crystal; symmetry; theory; bulk elastic modulus [GPa]
K2 O12 Te3 V1; R-3m, rhombohedral; ML-DFT-r2SCAN; 105
Bi1 Ca1 S4 Y1; P2/m, monoclinic; ML-r²SCAN+rVV10; 53
full-Heusler Ru2TiSi; -; ML-r²SCAN+rVV10; 272
Ca3Ti3Zn2Ni19; P3m1; ML-DFT-PBEsol; 153
Ac1 Ba3 O3 P1; P63/mmc, hexagonal; ML-DFT-r2SCAN; 59
Sc3Co10RuPt6; P1; ML-DFT-r2SCAN; 183
B11C12P9; Fmm2; ML-DFT-r2SCAN; 192
Co1 La3 Zn2; P4/mmm, tetragonal; ML-DFT-r2SCAN; 50
Li3 Na1 O10 Si4; C2/m, monoclinic; ML-r²SCAN+rVV10; 60
Br1 Cl3 In3; Pm-3m, cubic; ML-r²SCAN+rVV10; 30
Nb8Si8BiSb7; P-1; ML-DFT-r2SCAN; 136
Mg1 Rh5 Ti4; P4/mmm, tetragonal; ML-DFT-r2SCAN; 176